Surrogate-model predictions

| crystal | system | functional | reaction energy gain for P_C(+1) + Pd_C(+2) → P_C–Pd_C(+3) [eV] |
|---|---|---|---|
| 4H-SiC | P on the C sublattice next to a single Pd atom replacing C | ML-predicted HSE06 | -0.71 |